Surrogate-model predictions

| compound | symmetry | system | functional | result |
|---|---|---|---|---|
| SiO2 | P3221 | interstitial Cu diffusion, α-quartz, charge -1 | ML-predicted r2SCAN | migration barrier 0.26 eV |
| hexagonal GaN | - | C on N's site next to F on N's site | ML-predicted HSE06 | binding energy in the neutral charge state 2.5 eV |